Estimates from a network trained on simulations for possibly hypothetical materials.

| compound | space group | theory | universal anisotropy index |
|---|---|---|---|
| MgZn3Ni9Ge3C2 | P-3m1 | ML-r2SCAN meta-GGA | 1.11 |
| Cr2Ni3As12Rh | P2/m | ML-r2SCAN meta-GGA | 0.39 |